Machine-learning estimates, not calculations

crystal  symmetry  system  theory  remark  result
Hf0.5Zr0.5O2 in hafnia's polar orthorhombic form, with Hf and Zr in alternate (001) planes  -  one Ta atom in place of a host Hf atom as a nearest neighbour of Ta at a site normally held by Hf  surrogate HSE06  shallow levels aren't counted  thermodynamic -3/-4 level above the valence band 5.35 eV
alpha-BeO  -  Ti-on-Be substitution and the As_O substitutional defect on neighbouring sites  surrogate HSE06  shallow levels aren't counted  transition level above valence band (0/-1) 6.51 eV
wurtzite GaN  -  N_i defect in the first coordination shell of an extra Be atom between lattice sites  surrogate HSE06  shallow levels aren't counted  ε(+2/+1) above the valence band maximum 0.95 eV
2H-WSe2  P63/mmc  Li_i defect immediately neighbouring an extra W atom between lattice sites  ML-HSE06  shallow levels aren't counted  thermodynamic 0/-1 level above the valence band 1.41 eV
wurtzite AlN  P63mc  P on Al's site next to Ti on Al's site  estimated HSE06  shallow levels aren't counted  position of the +1/0 level above the VBM 3.73 eV
α-Al2O3  -  complex of Ag at an Al site and N on the O site  ML-predicted HSE06  shallow levels aren't counted  location of ε(+4/+3) above the valence band edge 0.25 eV
β-Ga2O3  -  Mg_Ga-C_i complex  estimated HSE06  shallow levels aren't counted  ε(+2/+1) − E_V 0.36 eV
hexagonal La2O3  -  one Ti atom in place of a host La atom paired with the Hf-on-La substitution at nearest-neighbour distance  surrogate HSE06  shallow levels aren't counted  thermodynamic +1/0 level above the valence band 4.31 eV
molybdenite (MoS2)  P63/mmc  one Si atom in place of a host Mo atom immediately neighbouring the In-on-Mo substitution  estimated HSE06  shallow levels aren't counted  -1/-2 charge-state transition energy above the VBM 0.44 eV
α-quartz SiO2  -  silicon substituting for oxygen beside substitutional carbon on the oxygen sublattice  ML-HSE06  shallow levels aren't counted  location of ε(-1/-2) above the valence band edge 6.6 eV
MgO  Fm-3m  nearest-neighbor pair of a Ti_Mg substitution and a Ge_Mg substitution  ML-HSE06  shallow levels aren't counted  ε(+4/+3) referenced to the valence band edge 2.14 eV
monoclinic HfO2  -  V_Hf-Ni_i pair  estimated HSE06  shallow levels aren't counted  transition level above valence band (+1/0) 1.51 eV
h-BN  P63/mmc  Zr at a B site beside a Cl_N substitution  ML-HSE06  shallow levels aren't counted  +1/-1 charge-state transition energy above the VBM 4.66 eV
SiGe, ordered as zinc blende (the real alloy is random)  -  O_Si-Fe_i complex  estimated HSE06  shallow levels aren't counted  E(+2/+1) − E_VBM 0.05 eV
hafnon, HfSiO4  -  complex of Zr substituting for Hf and one Cl atom in place of a host O atom at nearest-neighbour separation  ML-predicted HSE06  shallow levels aren't counted  -1/-2 ionization level above the VBM 6.41 eV
β-Si3N4  -  Cd_Si-S_N complex  ML-estimated HSE06  shallow levels aren't counted  ε(+1/0) − E_V 0.59 eV
bixbyite In2O3  -  V_O-Cu_i complex  ML-predicted HSE06  shallow levels aren't counted  transition level above valence band (+4/+3) 0.65 eV
bixbyite Y2O3  -  nearest-neighbor pair of a W_Y substitution and a gallium atom occupying an yttrium site  ML-estimated HSE06  shallow levels aren't counted  (-2/-3) level measured from the valence band maximum 5.48 eV
4H-SiC  -  O at an interstitial site in the first coordination shell of substitutional Te on the Si site  ML-estimated HSE06  shallow levels aren't counted  (0/-2) level measured from the valence band maximum 3.03 eV
tetragonal SrTiO3  -  Mn_Sr-N_O complex  surrogate HSE06  shallow levels aren't counted  +4/+3 charge-state transition energy above the VBM 1.5 eV
Si-I  -  single Be atom replacing Si and the Ag-on-Si substitution on neighbouring sites  ML-HSE06  shallow levels aren't counted  transition level for 0/-1 relative to the VBM 0.27 eV
CuAu-I ordered InGaAs2  P-4m2  complex of F replacing an As atom and a Sn_Ga substitution, an ordered alloy  ML-HSE06  shallow levels aren't counted  transition level above valence band (+1/0) 0.63 eV
diamond-cubic Ge  -  extra Cr atom between lattice sites in the first coordination shell of Te at a site normally held by Ge  ML-estimated HSE06  shallow levels aren't counted  thermodynamic charge transition level (+2/+1) from the valence band 0.61 eV
sinoite (Si2N2O)  -  V_Si vacancy paired with an extra, interstitial Cl atom  ML-HSE06  shallow levels aren't counted  +2/+1 level relative to the VBM 0.04 eV
fluorite CeO2  -  interstitial Na adjacent to Mo on the Ce sublattice  ML-predicted HSE06  shallow levels aren't counted  transition level above valence band (+1/0) 3.11 eV
monoclinic ZrO2  P21/c  nearest-neighbor pair of lanthanum at a zirconium site and indium on the zirconium site  ML-estimated HSE06  shallow levels aren't counted  transition level above valence band (+1/0) 0.41 eV
cuprite (Cu2O)  -  Re occupying one Cu site paired with a single Na interstitial at nearest-neighbour distance  ML-predicted HSE06  shallow levels aren't counted  thermodynamic +3/+2 level above the valence band 0.23 eV
zinc-blende ZnSe  F-43m  As_Se-Ga_Zn complex  ML-predicted HSE06  shallow levels aren't counted  location of ε(+1/0) above the valence band edge 0.01 eV
zinc-blende AlAs  -  Na_Al-Mn_i complex  ML-estimated HSE06  shallow levels aren't counted  ε(0/-1) above the valence band maximum 1.17 eV
wurtzite ZnO  -  V_O defect and substitutional Zr on the Zn site on neighbouring sites  surrogate HSE06  shallow levels aren't counted  transition level for +4/+2 relative to the VBM 0.85 eV
ZB GaAs  -  Cu on the Ga site paired with W replacing a Ga atom  surrogate HSE06  shallow levels aren't counted  ε(0/-1) above the valence band maximum 0.78 eV
tungstenite (WS2)  P63/mmc  Li on the W site next to N at a S site  ML-predicted HSE06  shallow levels aren't counted  transition level for 0/-1 relative to the VBM 0.36 eV